Estimates, from a fitted model

Table. ML-estimated average atomic volume [Å³].
BrC₆CdLi₆NO₃ is 13.42
FH₄KMgO₆Se is 11.43
Nb₂O₁₁W₃ is 11.43
CaH₄Ni₂O₁₀P₂ is 9.37
Cu₂O₁₂S₃Tl₂ is 13.81
As₄Ga₄Hg₁₁I₁₆ (space group C2/m) is 35.3
Mn₂Nd is 19.20
C₈PbH₃S₄ is 15.65